Machine-learning estimates, not calculations

Q: What does surrogate HSE06 give for Fe in place of one Hf atom next to a V_O vacancy in monoclinic HfO2?
A: The pair binding energy at total charge +3 is -0.1 eV.

Q: What does ML-estimated HSE06 give for the S-on-C substitution and interstitial K side by side in 4H-SiC?
A: The reaction energy gain for S_C(+1) + K_i(+1) → S_C–K_i(+2) is -0.3 eV.